Rough figures, taken from calculations and perturbed at random.

In this work, the energy of segregation from the germanium interior to the interface for an interstitial Cl atom at the GaAs-on-Ge(001) interface (1.55×10¹⁴ per cm²) (remark: another sort of site lies lower) at the approximate HSE06 level is -0.18 eV.
Within the approximate HSE06 + SOC approximation, the conduction band lineup (GaAs<sub>0.3125</sub>Sb<sub>0.6875</sub> measured from GaAs<sub>0.5</sub>Sb<sub>0.5</sub>) for GaAs0.5Sb0.5/GaAs0.3125Sb0.6875 on InP(001) takes the value 0.24 eV.
The approximate r²SCAN value of the unrelaxed work of adhesion for the a-Al<sub>2</sub>O<sub>3</sub>–Ni<sub>3</sub>Ru interface (remark: a learned potential made the glass) is 1.57 J/m².
The entry for diffusion of the Ga<sub>C</sub>-Va<sub>C</sub> complex in diamond-cubic carbon (Fd-3m, cubic, charge state -2, unpaired electrons: 1) (remark: r2SCAN's barrier changed by -0.39 eV from the smaller supercell to the larger, so it may not be converged in the cell's size) records the approximate r²SCAN max. E<sub>TS</sub> over solute jumps as about 8.33 eV.
At the approximate r²SCAN+rVV10 with HSE06 band edges level, the conduction band lineup (CF measured from MgAl<sub>2</sub>Se<sub>4</sub>) for CF on MgAl2Se4 is about -0.94 eV.
Using approximate r²SCAN+rVV10 with HSE06 band edges, we find that the conduction band lineup (MnO measured from InGaSb<sub>2</sub>) for the cubic MnO (100)/tetragonal InGaSb<sub>2</sub> (001) [zincblende (100)] interface is about 1.05 eV.
Our approximate r²SCAN estimate of the ε(7+/5+) − E<sub>v</sub> for chlorine on the oxygen site adjacent to carbon on the oxygen site in α-aluminum oxide (R-3c, rhombohedral) (remark: C_O–Cl_O(+7) has rearranged away from the named sites; C_O–Cl_O(+7) may not be converged; C_O–Cl_O(+5) may not be converged; the host may rearrange around C_O–Cl_O(+5); the host may rearrange around C_O–Cl_O(+7)) is about -0.7 eV.
The approximate HSE06 binding energy for neutral pair from neutral constituents (> 0 is attractive) for S on Si's site next to Te on Si's site in diamond cubic Si (Fd-3m) is 2.19 eV.
When a vacant arsenic site adjacent to tellurium on the arsenic site in CuAu-type In<sub>0.5</sub>Ga<sub>0.5</sub>As (an ordered alloy) is treated with approximate HSE06, the binding energy for neutral pair from neutral constituents (> 0 is attractive) is about 0.47 eV.
The approximate HSE06 data give the binding energy for E<sub>F</sub> at the VBM (> 0 is attractive) for an interstitial hydrogen atom adjacent to chlorine on the oxygen site in cuprite (copper(I) oxide) as about -0.09 eV.
Next is phosphorus on the tellurium site adjacent to silver on the cadmium site in zinc-blende cadmium telluride (F-43m, cubic) (remark: the host may rearrange around Ag_Cd–P_Te(0)), where approximate HSE06 puts the binding energy for neutral pair from neutral constituents (> 0 is attractive) at 0.66 eV.
Evaluating the binding energy for (Bi<sub>Si</sub>–Bi<sub>Si</sub>)<sup>0</sup> from Bi<sub>Si</sub><sup>0</sup> + Bi<sub>Si</sub><sup>0</sup> (> 0 is attractive) for Bi on Si's site next to Bi on Si's site in diamond cubic Si (Fd-3m) with approximate HSE06 gives 0.33 eV.
Approximate r²SCAN+rVV10 predicts the work of separation for 3C-Ag (100) on cubic Ge (100) (remark: this method failed a lab check: work of separation) to be 1.91 J/m².
Approximate r²SCAN+rVV10 with HSE06 band edges | a Fe2P-type Pd<sub>2</sub>Si (0001)/cubic BP (111)B Schottky contact (remark: this method failed a lab check: a barrier's change between two metals on one substrate) | n-type barrier height | about 1.86 eV
Approximate r²SCAN | diffusion of the Mo<sub>Cu</sub>-Va<sub>Cu</sub> complex in fcc copper (Fm-3m, cubic) | activation energy for diffusion (E<sub>a</sub>) | about 2.2 eV
